Task: estimate the ML-r2SCAN+rVV10 result for amorphous Pb39Sc38Ti23 oxide (remark: a learned potential made the glass).
Answer: formation energy -2.82 eV/atom

Task: estimate the ML-r2SCAN+rVV10 result for amorphous Co61La22Ti17 oxide (remark: a learned potential made the glass).
Answer: formation energy -2.55 eV/atom

Task: estimate the ML-r2SCAN+rVV10 result for amorphous Sn74In14Si6Ni6 oxide (remark: a learned potential made the glass).
Answer: formation energy -1.81 eV/atom

Task: estimate the ML-r2SCAN+rVV10 result for amorphous titanium aluminum niobium oxide (Ti0.65Al0.28Nb0.07O1.895) (remark: a learned potential made the glass).
Answer: formation energy -3.25 eV/atom

Task: estimate the ML-r2SCAN+rVV10 result for amorphous Hf84Ga13Ti3 oxide (remark: a learned potential made the glass).
Answer: formation energy -3.53 eV/atom

Task: estimate the ML-r2SCAN+rVV10 result for amorphous silicon lanthanum zirconium oxide (Si0.43La0.32Zr0.25O1.84) (remark: a learned potential made the glass).
Answer: formation energy -3.43 eV/atom

Task: estimate the ML-r2SCAN+rVV10 result for amorphous Te-Ge-Si (12 at.% Ge and 6 at.% Si, balance Te) (remark: a learned potential made the glass).
Answer: formation energy 0.08 eV/atom

Q: What does ML-r2SCAN+rVV10 give for amorphous boron silicon germanium hafnium oxide (B0.65Si0.16Ge0.13Hf0.06O1.675) (remark: a learned potential made the glass)?
A: The formation energy is -2.56 eV/atom.

Q: What does ML-r2SCAN+rVV10 give for amorphous hafnium magnesium scandium oxide (Hf0.71Mg0.25Sc0.04O1.73) (remark: a learned potential made the glass)?
A: The formation energy is -3.59 eV/atom.

Task: estimate the ML-r2SCAN meta-GGA result for Co-Hf-Zr glass (13 at.% Hf and 8 at.% Zr, balance Co) (remark: a learned potential made the glass).
Answer: formation energy -0.05 eV/atom

Task: estimate the ML-r2SCAN meta-GGA result for amorphous Si-B-Mg (39 at.% B and 19 at.% Mg, balance Si) (remark: a learned potential made the glass).
Answer: formation energy 0.10 eV/atom

Q: What does ML-r2SCAN+rVV10 give for amorphous Sn82Si10As8 oxide (remark: a learned potential made the glass)?
A: The formation energy is -1.82 eV/atom.

Q: What does ML-r2SCAN+rVV10 give for amorphous Hf57Co43 oxide (remark: a learned potential made the glass)?
A: The formation energy is -3.02 eV/atom.

Q: What does ML-r2SCAN+rVV10 give for amorphous zirconium hafnium magnesium oxide (Zr0.87Hf0.1Mg0.03O1.97) (remark: a learned potential made the glass)?
A: The formation energy is -3.66 eV/atom.

Task: estimate the ML-r2SCAN+rVV10 result for amorphous SiBAlON (19.5 at.% Si, 15.3 at.% B, 3.4 at.% Al, 51.3 at.% O and 10.5 at.% N) (remark: a learned potential made the glass).
Answer: formation energy -2.45 eV/atom

Task: estimate the ML-r2SCAN+rVV10 result for amorphous zinc silicon oxide (Zn0.54Si0.46O1.46) (remark: a learned potential made the glass).
Answer: formation energy -2.35 eV/atom